Properties predicted by machine learning for real and hypothetical materials

Within ML-r2SCAN+rVV10, cubic Mg2Ge(110)/hexagonal Ru(0001) (remark: this method failed a lab check) is found to have a work of separation of 2.98 J/m².
Within ML-r2SCAN+rVV10, cubic NaF(100)/tetragonal Bi2MgO6(110) (remark: this method failed a lab check) is found to have a work of separation of 0.54 J/m².
P21 HfZrO4(001) [ferroelectric hafnia (100)] on Fm-3m NdN(100) was studied in ML-r2SCAN+rVV10 (remark: this method failed a lab check), where its work of separation equals 1.74 J/m².
Within ML-r2SCAN+rVV10, InSe(0001) (P-6m2)/cubic Co2MnAl(100) (remark: this method failed a lab check) is found to have a work of separation of 1.55 J/m².
cubic LiTl(110)/cubic SrZrO3(100) was studied in ML-r2SCAN+rVV10 (remark: this method failed a lab check), where its work of separation equals 1.09 J/m².
P42/nmc ZrO2(100) on R-3c NaNO3(10-14) was studied in ML-r2SCAN+rVV10 (remark: this method failed a lab check), where its work of separation equals 0.84 J/m².
hexagonal SrIn2P2(10-10)/tetragonal K2HgO2(001) was studied in ML-r2SCAN+rVV10 (remark: this method failed a lab check), where its work of separation equals 0.42 J/m².
Within ML-r2SCAN+rVV10, cubic PdCu3(100)/cubic Ni(111) (remark: this method failed a lab check) is found to have a work of separation of 3.95 J/m².
trigonal PtTe2(0001)/rhombohedral Sr3P2O8(01-15) was studied in ML-r2SCAN+rVV10 (remark: this method failed a lab check), where its work of separation equals 0.34 J/m².
Within ML-r2SCAN+rVV10, hexagonal WSe2(0001)/rhombohedral KErTe2(10-11), coincidence cell 2 (remark: this method failed a lab check) is found to have a work of separation of 0.18 J/m².
Within ML-r2SCAN+rVV10, tetragonal BiOF(001)/monoclinic HfO2(11-1) (remark: this method failed a lab check) is found to have a work of separation of 1.12 J/m².
rhombohedral PtCoO2(01-12)/tetragonal CuAl2(101) was studied in ML-r2SCAN+rVV10 (remark: this method failed a lab check), where its work of separation equals 2.72 J/m².